# Machine-learning estimates for known or invented materials

Sc4Al2N (Cmmm, no. 65)
functional: ML-HSE06
predicted band-gap energy: 0.00 eV

YSc3As4 (Cmmm, no. 65)
functional: ML-r2SCAN
mean linear CTE at 300 K: 10.4 ppm/°C

(11-22)-oriented Y8ZnInSe6 surface (P-6m2, no. 187)
functional: an ML model of the study of adsorption in HSE06+D4 (starting from r2SCAN's structures)
HSE06-D4 Ead of S: -3.02 eV

Ca3MgO4 (R-3m, no. 166)
functional: ML-r2SCAN
isotropic average of the lattice thermal conductivity tensor at 300 K without isotopic disorder (phonon Boltzmann equation, r2SCAN meta-GGA): 9.0 W/mK

(Lu,Y)Ox-inserted amorphous SiO2/HfO2 (inserted cations: 75% Lu, 25% Y)
functional: ML-r2SCAN
remark: a learned potential made the glass; this method failed a lab check; the HfO2 is largely crystalline
Vt shift: -0.270 V

Sc12Ta2BP18Ir22 (Pnnm), (010) surface
functional: ML-r2SCAN
work function Φ: 4.40 eV

TaHS2 (R3m, no. 160)
functional: ML-r2SCAN+rVV10
average electron effective mass: 0.68 m0

CsTaOI2Cl2 (C2)
functional: ML-r2SCAN+rVV10
average electron effective mass: 2.21 m0

trigonal Ta2C(0001) grown on hexagonal Tb(0001)
functional: ML-r2SCAN+rVV10
remark: this method failed a lab check
work per unit area to separate the interface into two free surfaces: 3.54 J m-2

NaTl3BiBr7 (Pc, no. 7)
functional: ML-r2SCAN+rVV10
E_f: -1.05 eV/atom

Na2ClO4F (C2, no. 5)
functional: ML-r2SCAN and HSE06
εs: 4.53

ordered Cs0.5K0.5I (Cmcm, no. 63)
functional: ML-r2SCAN
predicted band-gap energy: 4.33 eV